Calculated results with some random noise added

4H-SiC, defect pair of germanium replacing silicon and a silicon-on-carbon antisite defect ($\mathrm{Ge_{Si}}$–$\mathrm{Si_{C}}$) by approximate hybrid DFT (HSE06) (remark: Ge_Si–Si_C(0) can rearrange into a lower defect) -> binding energy of the complex for neutral defects (positive means attraction) -0.02 eV
monoclinic HfO2 in P21/c, Ca on Hf's site next to interstitial Cu by approximate hybrid DFT (HSE06) (remark: the host may rearrange around Ca_Hf(0)) -> binding energy of the complex for neutral defects (positive means attraction) 6.2 eV